Estimated by a model fitted to DFT

| formula | theory | remark | interfacial work of separation [J m-2] |
|---|---|---|---|
| Nb(110) on cubic perovskite-type SrVO3(110) | ML-estimated r2SCAN+rVV10 | this method has passed no lab check, and failed one on pairs that react | 2.6 |
| CuTe(001) on AgScO2(01-12) | ML-estimated r2SCAN+rVV10 | this method failed a lab check: work of separation | 0.4 |
| Be(0001) on Si-ended RuSi(111) (caesium chloride structure) | ML-estimated r2SCAN+rVV10 | this method has passed no lab check, and failed one on pairs that react | 2.7 |
| CuS2(110) on Nb5B6(010) | ML-estimated r2SCAN+rVV10 | - | 4 |
| CdO(100) on Ga4GeO8(20-1) | ML-estimated r2SCAN+rVV10 | - | 0.5 |
| NiGe(011) on AgCd2GaS4(110) | ML-estimated r2SCAN+rVV10 | this method failed a lab check: work of separation | 1 |
| Im-3m Nb(110) on C2/m NbTe2(10-1) | ML-estimated r2SCAN+rVV10 | - | 1.9 |
| TaRu(110) on Ir2P(110) | ML-estimated r2SCAN+rVV10 | - | 5.1 |